ML estimates for materials that may not exist

| compound | functional | remark | result |
|---|---|---|---|
| NbS₂/1L-MoSe₂ | ML-r2SCAN+rVV10 | - | unrelaxed work of adhesion 0.36 J m-2 |
| melt-quenched amorphous TeS (atomic ratio Te:S = 15:85) | ML-r2SCAN with HSE06's shift | a learned potential made the glass; this method failed a lab check | estimated Tauc bandgap E_g 1.66 eV |